Rough figures, taken from calculations and perturbed at random.

The ΔE$_{v}$ (Hg$_{0.6875}$Zn$_{0.3125}$S$_{0.5}$Te$_{0.5}$ relative to CdS$_{0.0625}$Se$_{0.9375}$) that approximate HSE06+SOC assigns to the Hg$_{0.6875}$Zn$_{0.3125}$S$_{0.5}$Te$_{0.5}$–CdS$_{0.0625}$Se$_{0.9375}$ heterointerface, strained to GaSb (001) is about 0.78 eV.
Here the impurity segregation energy from the bulk for the B-on-Si defect in atomic layer 5 (site 2, next to 4 Si atoms) of the Si/amorphous Ti$_{0.50}$Si$_{0.50}$ junction, sample 10 is given by approximate r²SCAN (VASP, unrelaxed, k points: 2) as -0.22 eV.
For the complex formed by a carbon dopant on a gallium site and a boron dopant on a gallium site (C$_{Ga}$–B$_{Ga}$) in gallium nitride, the approximate r2SCAN meta-GGA lowest energy found relative to the nearest-neighbour configuration for defects 4.5 Å apart in charge state +1 is about 0.48 eV.
As for tin occupying Ge or Si lattice sites at the interface of germanium on (110)-oriented silicon (1.59×10¹⁴ cm⁻²), the E(impurity at interface) − E(impurity in bulk Ge) with approximate r2SCAN meta-GGA comes out at 0.04 eV.
Using approximate r2SCAN meta-GGA, we find that the band line-up shift (GaAs minus Ge) for substitutional Se on the Ge site at the GaAs/Ge(001) interface (0.78×10¹⁴ cm⁻²) is 0.21 eV.
With approximate HSE06 hybrid DFT, the complex binding energy (neutral pair from neutral constituents, energy released on pairing) for the complex formed by a germanium dopant on an aluminum site and a germanium dopant on an aluminum site (Ge$_{Al}$–Ge$_{Al}$) in aluminum nitride is about 2.0 eV.
The short answer is that the approximate HSE06 hybrid DFT metastable charge-state transition level (2+/+) under the CBM for the complex formed by an yttrium dopant on a zirconium site and a chlorine dopant on an oxygen site (Y$_{Zr}$–Cl$_{O}$) in monoclinic zirconium dioxide (P2$_{1}$/c) (remark: the host may rearrange around Cl_O–Y_Zr(+2)) is about 4.0 eV.
Method: approximate dielectric-dependent hybrid+SOC; property: ΔE$_{c}$ (Ba$_{0.5}$Sr$_{0.5}$Hf$_{0.75}$Sn$_{0.25}$O$_{3}$ relative to Ba$_{0.5}$Pb$_{0.5}$ZrO$_{3}$); structure: Ba0.5Pb0.5ZrO3/Ba0.5Sr0.5Hf0.75Sn0.25O3 on Ba0.5Sr0.5Hf0.75Sn0.25O3(001) (remark: this method failed a lab check: barrier for electrons); value: about 1.27 eV.
Approximate r2SCAN meta-GGA predicts the grain-boundary segregation free energy ΔG$_{seg}$ for H in Cu at 850 K to be 0.0 eV.
Applied to MoTe2 on ZrNCl, approximate r²SCAN+rVV10 with HSE06 band edges gives the ΔE$_{c}$ (MoTe$_{2}$ relative to ZrNCl) as about 1.41 eV.
Our approximate HSE06+SOC estimate of the ΔE$_{c}$ (ZnS$_{0.375}$Te$_{0.625}$ relative to CdS) for the CdS–ZnS$_{0.375}$Te$_{0.625}$ heterointerface, strained to InP (001) is 0.9 eV.
Using approximate HSE06 hybrid DFT, we find that the complex binding energy (Ge$_{Si}^{0}$ + Na$_{i}^{-}$ → (Ge$_{Si}$–Na$_{i}$)$^{-}$, energy released on pairing) for Ge on Si's site next to interstitial Na in alpha-quartz SiO2 (P3221) (remark: the host may rearrange around Ge_Si–Na_i(-1); the host may rearrange around Na_i(-1)) is about 2.98 eV.
